Please note that all values here are machine-learned estimates of the indicated method's results, not actual calculations or measurements. Some random noise has been added.

Here the attachment energy (one extra neutral interstitial joining a neutral cluster, positive if bound) for a single F interstitial held at the vacancy-centred Be2V cluster in Si (Fd-3m) is given by estimated HSE06 as about 3.1 eV.
The estimated HSE06 prediction for the pairing energy (isolated neutral defects minus neutral pair, positive if bound) of the Co interstitial next to substitutional As on the O site in Sc2O3 is 3.4 eV.
Q: What is the estimated HSE06 neutral complex binding energy for Be substituting for Zr directly beside an empty Zr lattice site in ZrO2? A: about -0.2 eV.
Density functional theory with estimated HSE06 puts the pair binding energy (neutral charge states, negative if unbound) for an extra Al atom between lattice sites paired with the Fe-on-B substitution at nearest-neighbour distance in bulk hexagonal BN at about 4.92 eV.
The interfacial work of separation obtained with estimated r2SCAN for La(001) on wurtzite-type GaN(11-20) with a sheet density of 1.8e14 C atoms per cm² trapped beneath the film (remark: not checked against measurements) is 2.20 J/m².
The table lists the estimated r2SCAN+rVV10 separation energy per unit area (after relaxation, impurity kept on the side that minimizes the energy) for a layer of Bi(0001) on a substrate of Ti-ended TiB2(0001) (aluminium diboride structure) with N at an areal density of 7.1 nm^-2 sandwiched between them (remark: this method has passed no lab check, and failed one on pairs that react) as about 0.70 J/m2.
We consider the TaRh3/Si(110) heterointerface hosting the Sc_i defect (remark: an idealized interface), for which the estimated r2SCAN best-site segregation energy (interface minus semiconductor interior) is -2.5 eV.
This section concerns a defect pair in germanium with the S-on-Ge substitution next to one Co atom in an interstitial position, whose pair dissociation energy (energy needed to split the neutral pair into isolated neutral defects) in estimated HSE06 is 1.4 eV.
When a complex of Ag occupying one Sn site and Cl at an interstitial site at nearest-neighbour separation in SnO is treated with estimated HSE06, the neutral complex binding energy is about 0.7 eV.
For a single Au interstitial as a nearest neighbour of an extra Ni atom between lattice sites in zinc-blende CdTe, the estimated HSE06 binding energy (cost of moving the two defects far apart, all species neutral) is about 1.38 eV.
In the estimated r2SCAN description of In(101) on fluorite-type CoSi2(110) with an amount of C equivalent to 1.40 ML between them (remark: not checked against measurements), the work of adhesion (energy per area to part the interface into relaxed surfaces, leaving the impurity where the energy is lower) is 1.0 J/m².
As for the amorphous Y0.8Al0.2O1.5/Si(001) heterointerface hosting Ge on the Si sublattice (remark: an idealized interface; a learned potential made the glass), the energy of segregation (dopant at the optimal interface site minus dopant in the semiconductor) with estimated r2SCAN comes out at about 0.3 eV.
Method: estimated r2SCAN; property: relaxed interfacial work of separation; structure: Co(0001) on Al-ended V2AlC(0001) (211 MAX structure) with 11.9 atoms of H per square nanometre trapped beneath the film (remark: not checked against measurements); value: 2.83 J/m2.
If estimated r2SCAN is used for an interstitial Zn atom at the boundary between Si(001) and a film of NbPtSi (remark: an idealized interface), the resulting segregation energy (dopant energy at the best interface site minus that inside the semiconductor) is about -2.03 eV.
